Estimates for ideal, clean interfaces

Crystal  Method  Remark  Work of separation [J/m²]
Al(001) in contact with TiSi(110) (FeB type)  surrogate r²SCAN+rVV10  this method has passed no lab check, and failed one on pairs that react  2.21
Tb(0001)/4H SiC(101̄0) interface  surrogate r²SCAN+rVV10  this method failed a lab check: work of separation  4.04